Compound, Symmetry, Method, Result
Ta2VFeGa2Pd2, P-4m2, ML-DFT (r2SCAN), absorption of a small sphere in water (700 to 1350 nm) 4.20 μm²/μm³
MgBaTe2, P-4m2, ML-r2SCAN+rVV10, elastic constant (C11) 60 GPa